Within ML-r²SCAN+D3, glassy S0.55Sb0.34Si0.11 (remark: a learned potential made the glass) is found to have a formation energy of -0.32 eV/atom. Within ML-r2SCAN meta-GGA, glassy Ge0.38Mg0.36Al0.24Y0.02O1.51 (remark: a learned potential made the glass) is found to have a formation energy of -2.64 eV/atom. glassy silicon titanium magnesium oxynitride (Si0.85Ti0.08Mg0.07O1.577N0.236) was studied in ML-r2SCAN meta-GGA (remark: a learned potential made the glass), where its formation energy equals -2.64 eV/atom. amorphous As34Sb15Te32S19 was studied in ML-r²SCAN+D3 (remark: a learned potential made the glass), where its formation energy equals 0.02 eV/atom. glassy Se0.63Ge0.21Sb0.16 was studied in ML-r²SCAN+D3 (remark: a learned potential made the glass), where its formation energy equals -0.19 eV/atom. Within ML-r2SCAN meta-GGA, amorphous Sr60Sc20Sb20 oxide (remark: a learned potential made the glass) is found to have a formation energy of -2.91 eV/atom. glassy S0.37Te0.26Ge0.22Si0.15 was studied in ML-r²SCAN+D3 (remark: a learned potential made the glass), where its formation energy equals -0.26 eV/atom. Within ML-r2SCAN meta-GGA, glassy Si0.63La0.37O1.81 (remark: a learned potential made the glass) is found to have a formation energy of -3.24 eV/atom. Within ML-r2SCAN meta-GGA, glassy magnesium silicon strontium oxynitride (Mg0.53Si0.34Sr0.13O0.975N0.244) (remark: a learned potential made the glass) is found to have a formation energy of -2.58 eV/atom. Within ML-r2SCAN meta-GGA, glassy Ti0.52Si0.36Ca0.12O1.88 (remark: a learned potential made the glass) is found to have a formation energy of -3.01 eV/atom. amorphous Ta55Sb34Ti11 oxide was studied in ML-r2SCAN meta-GGA (remark: a learned potential made the glass), where its formation energy equals -2.53 eV/atom. Within ML-r2SCAN meta-GGA, glassy Al0.4Si0.34Ta0.21Ti0.05O1.91 (remark: a learned potential made the glass) is found to have a formation energy of -3.00 eV/atom.